Predictions of a model fitted to DFT for materials that may not exist.

ML-r2SCAN+rVV10 run on monoclinic CaAl4O7(100) grown on orthorhombic KO(111) (remark: this method failed a lab check) finished: work of separation = 0.89 J/m²
ML-r2SCAN+rVV10 run on amorphous Al82B18 oxide (remark: a learned potential made the glass) finished: Young's modulus = 145 GPa
ML-DFT (r2SCAN) run on BaPa2O6 (space group P63/mcm) finished: electronic permittivity by r2SCAN = 4.14
ML-r2SCAN+U+rVV10 run on trigonal NiSiTeO6 (space group P-31c) finished: formation energy = -1.80 eV per atom
ML-DFT (r2SCAN) run on amorphous SiO2/HfO2 with a mixed-oxide dipole layer (75% Ho, 25% Sc) (remark: a learned potential made the glass; this method failed a lab check; the HfO2 is largely crystalline) finished: threshold shift = -0.303 V
ML-DFT (r2SCAN) run on a-Nb0.64Zr0.29Ta0.07O2.35 (remark: a learned potential made the glass) finished: static dielectric constant = 22.7
ML-r2SCAN and r2SCAN+rVV10 run on rhombohedral TeW2O9 (space group R-3m) finished: static dielectric constant = 33.0
ML-DFT (r2SCAN) run on Al3Lu/amorphous ZrO2 interface, with 7 O/nm² at the interface (remark: a learned potential made the glass; this method failed a lab check) finished: effective work function = 3.55 eV